Surrogate-model predictions

ML-predicted DFT-HSE06 run on 4H-silicon carbide in P6_3mc, #186, Bi-for-Si substitution neighboring a vanadium interstitial finished: Eb (isolated defects minus complex) for Bi_Si^{•} + vanadium_i^{×} -> (Bi_Si–vanadium_i)^{•} = 0.81 eV
ML-DFT-HSE06 run on monoclinic zirconium oxide, Te_O–V_O finished: Eb (isolated defects minus complex) for Te_O^{••••} + V_O^{••} -> (Te_O–V_O)^{••••••} = -0.23 eV